Surrogate-model predictions

estimated HSE06 gives the P_O substitutional defect as a nearest neighbour of S on the O sublattice in β-Ga2O3 a charge-conserving binding energy for P_O(+3) + S_O(+2) → P_O–S_O(+5) of -0.13 eV.
ML-HSE06 predicts that substitutional Nb on the B sublattice diffusing with a B vacancy in the -1 charge state in BN (zinc-blende) has a migration enthalpy of 3.92 eV.
estimated HSE06 predicts that a vacancy left by a missing C atom as a nearest neighbour of an extra K atom between lattice sites in 3C-SiC (remark: shallow levels aren't counted) has a ε(+1/0) referenced to the valence band edge of 1.93 eV.
ML-estimated HSE06 predicts that a complex of I in place of one N atom and Mn at an Al site in wurtzite AlN has a binding energy with pair and constituents neutral of 3.62 eV.
ML-estimated HSE06 gives substitutional Ga on the Mo site paired with a single Hf atom replacing Mo at nearest-neighbour distance in molybdenite (MoS2) in P63/mmc a charge-neutral pair binding energy of 0.42 eV.
ML-predicted HSE06 gives a nearest-neighbor pair of silicon replacing an oxygen atom and a Mo_Ge substitution in hexagonal GeO2 a binding energy (positive if they attract) (Mo_Ge(+1) + Si_O(0) → Mo_Ge–Si_O(+1)) of 2.03 eV.
surrogate HSE06 predicts that a complex of Be at a site normally held by Ca and interstitial N at nearest-neighbour separation in α-CaF2 (remark: shallow levels aren't counted) has a thermodynamic +3/+2 level above the valence band of 1.35 eV.
ML-HSE06 gives the Co_i defect and C at a site normally held by O on neighbouring sites in corundum (Al2O3) a fixed-charge binding energy (q = +1) of 2.26 eV.